Neither calculated nor measured, every value below is a machine-learned model's estimate of what the named method would find. Some random noise has been added.

Q: What is the surrogate r2SCAN meta-GGA segregation energy for boron on a host lattice site where Cu$_3$Se$_2$ meets Si(110) (remark: an idealized interface)? A: -0.3 eV.
For one selenium atom in place of a host Si atom at the interface of Si(001) with an overlayer of YAs (rock salt) (remark: an idealized interface), we find the surrogate r2SCAN meta-GGA segregation energy (dopant energy at the best interface site minus that inside the semiconductor) to be -3.2 eV.
Evaluating the segregation energy per atom (most stable interface position minus a position inside the semiconductor) for an interstitial manganese atom at the Cr/Si(001) interface (remark: an idealized interface) with surrogate r2SCAN meta-GGA gives about -2.6 eV.
[surrogate r2SCAN meta-GGA] The segregation energy (energy change on moving the dopant from inside the semiconductor to its most stable interface site) for magnesium on a host lattice site where ScNiGa$_2$ meets Si(001) (remark: an idealized interface) is about -2.68 eV.
The interface segregation energy (lowest-energy interface site minus semiconductor bulk site) obtained with surrogate r2SCAN meta-GGA for the NiB/Ge(110) heterointerface hosting the zirconium interstitial (remark: an idealized interface) is about -3.4 eV.
For phosphorus at a site normally held by Ge located at the Ge(110)/ZrGe$_2$ (C49) boundary (remark: an idealized interface), the surrogate r2SCAN meta-GGA dopant segregation energy (positive if the dopant prefers the semiconductor interior to every interface site) is -1.31 eV.
Density functional theory with surrogate r2SCAN meta-GGA puts the segregation energy (energy change on moving the dopant from inside the semiconductor to its most stable interface site) for an interstitial oxygen atom at the plane of contact between CaGe and Si(110) (remark: an idealized interface) at about -2.2 eV.
The table lists the surrogate r2SCAN meta-GGA interface segregation energy (referenced to the dopant inside the semiconductor, negative if the best interface site attracts it) for an interstitial molybdenum atom at the Si(001) face beneath a layer of TiSe (remark: an idealized interface) as about -1.5 eV.
With the surrogate r2SCAN meta-GGA functional, the segregation energy per dopant atom for selenium at a site normally held by Si in the interfacial region of Ta$_2$B/Si(001) (remark: an idealized interface) works out to about -1.81 eV.
The surrogate r2SCAN meta-GGA dopant segregation energy for amorphous Zr$_{0.7}$La$_{0.3}$O$_{1.85}$ on Si(001) with the hafnium interstitial at the interface (remark: an idealized interface; a learned potential made the glass) is -2.7 eV.
